Surrogate-model predictions

amorphous MgO0.8N0.8/GaN gate stack
functional: ML-r²SCAN with hybrid band edges
remark: a learned potential made the glass; this method failed a lab check
conduction-band offset ΔEc (barrier for electrons): 0.4 eV

amorphous In0.6Ti0.4O1.7 on GaAs
functional: ML-r²SCAN with hybrid band edges
remark: a learned potential made the glass; this method failed a lab check
conduction-band offset ΔEc (barrier for electrons): 0.0 eV

amorphous La0.8Sr0.2O1.4/GaN gate stack
functional: ML-r²SCAN with hybrid band edges
remark: a learned potential made the glass; this method failed a lab check
conduction-band offset ΔEc (barrier for electrons): 1.6 eV

amorphous Hf0.6Sc0.4O1.8/GaN gate stack
functional: ML-r²SCAN with hybrid band edges
remark: a learned potential made the glass; this method failed a lab check
conduction-band offset ΔEc (barrier for electrons): 1.8 eV

amorphous Zn0.9B0.1O1.05 on 4H-SiC
functional: ML-r²SCAN with hybrid band edges
remark: a learned potential made the glass; this method failed a lab check
conduction-band offset ΔEc (barrier for electrons): -1.6 eV

amorphous Ba0.8Si0.2O1.2/InP gate stack
functional: ML-r²SCAN with hybrid band edges
remark: a learned potential made the glass; this method failed a lab check
conduction-band offset ΔEc (barrier for electrons): 2.1 eV

amorphous Pr0.6Al0.4O1.5 on monolayer MoSe2
functional: ML-r²SCAN with hybrid band edges
remark: a learned potential made the glass; this method failed a lab check; 4f levels left out
conduction-band offset ΔEc (barrier for electrons): 3.0 eV

amorphous Be2Nd2O5 on 4H-SiC
functional: ML-r²SCAN with hybrid band edges
remark: a learned potential made the glass; this method failed a lab check; 4f levels left out
conduction-band offset ΔEc (barrier for electrons): 0.7 eV

amorphous Ga0.6Hf0.4O1.7/GaN gate stack
functional: ML-r²SCAN with hybrid band edges
remark: a learned potential made the glass; this method failed a lab check
conduction-band offset ΔEc (barrier for electrons): 1.1 eV

amorphous Al0.7Ta0.3O1.8/ML MoTe2 gate stack
functional: ML-r²SCAN with hybrid band edges
remark: a learned potential made the glass; this method failed a lab check
conduction-band offset ΔEc (barrier for electrons): 1.2 eV

amorphous P0.8La0.2O2.3/ML MoSe2 gate stack
functional: ML-r²SCAN with hybrid band edges
remark: a learned potential made the glass; this method failed a lab check
conduction-band offset ΔEc (barrier for electrons): 2.9 eV

amorphous Lu0.8Ti0.2O1.6/4H-SiC gate stack
functional: ML-r²SCAN with hybrid band edges
remark: a learned potential made the glass; this method failed a lab check
conduction-band offset ΔEc (barrier for electrons): 0.2 eV